Output of a DFT surrogate for possibly hypothetical materials (not calculations):

formula & theory & remark & work of separation [J/m2] \\
\hline
BaCd$_2$As$_2$(0001) [P$\bar{3}$m1]/CaCN$_2$(01$\bar{1}$2) interface & ML-r²SCAN+rVV10 & this method failed a lab check & 0.57 \\
TaAs(101)/TiO$_2$(101) [I4$_1$/amd] interface & ML-r²SCAN+rVV10 & this method failed a lab check & 1.22 \\
Fm-3m Ag(111) on R-3m SmSI(0001) & ML-r²SCAN+rVV10 & this method failed a lab check & 0.34 \\
Ti$_3$Al(0001)/LaRh$_2$(111) interface & ML-r²SCAN+rVV10 & this method failed a lab check & 3.37 \\
I4/mmm Pt2Si(100) on I-42d CuGaSe2(110) & ML-r²SCAN+rVV10 & this method failed a lab check & 1.29 \\
GeF$_2$(011)/MgTe(10$\bar{1}$0) interface & ML-r²SCAN+rVV10 & this method failed a lab check & 0.60 \\
Cu$_3$VSe$_4$(110)/LaInO$_3$(100) interface & ML-r²SCAN+rVV10 & this method failed a lab check & 0.97 \\
Ta(110)/SrS$_2$(100) interface & ML-r²SCAN+rVV10 & this method failed a lab check & 2.98 \\
Ibam SiS2(100) on R-3c AlF3(0001), fit 3 & ML-r²SCAN+rVV10 & this method failed a lab check & 0.21 \\
FePd(001)/δ-NbN(100) interface & ML-r²SCAN+rVV10 & this method failed a lab check & 2.78 \\
Cu$_3$NbS$_4$(100)/CuRhO$_2$(01$\bar{1}$2) interface & ML-r²SCAN+rVV10 & this method failed a lab check & 1.05 \\
LaRh(001)/monoclinic ZrO$_2$(11$\bar{1}$) interface & ML-r²SCAN+rVV10 & this method failed a lab check & 1.47 \\
Pmc21 InGaN2(100) [wurtzite (11-20)] on Pnma Ba3GeO(010) & ML-r²SCAN+rVV10 & this method failed a lab check & 1.51 \\
I41md TaP(103) on Pm-3m ScRh3(111) & ML-r²SCAN+rVV10 & this method failed a lab check & 3.92 \\
F-43m ZnTe(110) on C2/c Ba2ZnO3(010) & ML-r²SCAN+rVV10 & this method failed a lab check & 0.28 \\
TaVO$_5$(100)/YRh$_2$(100) interface & ML-r²SCAN+rVV10 & this method failed a lab check & 2.33 \\
DyCl$_3$(021)/AgGaTe$_2$(101) interface & ML-r²SCAN+rVV10 & this method failed a lab check & 0.16 \\
P213 CoSi(110) on P-3m1 HfTe2(0001) & ML-r²SCAN+rVV10 & this method failed a lab check & 0.50 \\
Hf$_3$Ge$_2$(100)/La$_4$Ti$_3$O$_{12}$(0001) interface & ML-r²SCAN+rVV10 & this method failed a lab check & 2.32 \\
BeSiN$_2$(100)/TiSi(210) interface & ML-r²SCAN+rVV10 & this method failed a lab check & 2.32 \\
La$_4$Ti$_3$O$_{12}$(10$\bar{1}$4)/MgTe$_2$(110) interface, lattice match 2 & ML-r²SCAN+rVV10 & this method failed a lab check & 1.02 \\
hexagonal NbN(10$\bar{1}$0)/Ag(111) interface, lattice match 3 & ML-r²SCAN+rVV10 & this method failed a lab check & 1.50 \\
BaMg$_2$As$_2$(0001)/YAlO$_3$(100) interface & ML-r²SCAN+rVV10 & this method failed a lab check & 1.16 \\
Mo(110)/CuGaS$_2$(110) interface & ML-r²SCAN+rVV10 & this method failed a lab check & 2.48 \\